Estimates, from a fitted model

Each compound, then its ML-estimated band gap [electronvolts]
Li2ZnSiSe4 (Pmn21) 3.08
CeCl3Li3N 2.92
Se2SmTl 1.48
Tl2Sn0.3Ge0.7As2S6 1.89
Bi4F2Se5 0.65
Bi3Rb4S14 1.82
CrPS3 1.30
Ge0.35Pb0.65Se 0.44
BeS4Zn3 4.11
Fe2.25Ge0.75O4 2.16
Ba2As1.26Sb0.74S5 1.90
EuGd2Se4 1.59
N2H8Pt0.9Pd0.1Cl6 2.34
Al0.02In0.98La3S7Si0.5 2.69
RbYTe3O8 3.51
GaSb0.03P0.97 2.15
K1.25Bi7.25Eu3.5Se12S3 0.70
P1.5As0.5O5 5.28
Hg2IP3 1.57
CoS3Tb 0.68
MgSb2 1.01
Lu0.97Eu0.03PO4 8.65
FeLiTe2 0.34
BaIO2Sb 3.29